ML estimates for possibly hypothetical materials (not first-principles results):

an ML model of the study of a defect (r2SCAN+rVV10, against HSE06's band edges) predicts that an interstitial S atom in ordered Mg₀.₂₅Hg₀.₂₅Zn₀.₅Se in #121 (remark: further charges may be stable) has a defect formation energy (DFE) with E_F at the center of the band gap, under defect-favoring growth conditions of 1.90 eV.